{"compound": "MgW4O12", "space_group": "P-42m", "method": "ML-r2SCAN+U+rVV10", "lowest unscreened intraband plasma energy over electric-field directions [eV]": 1.6}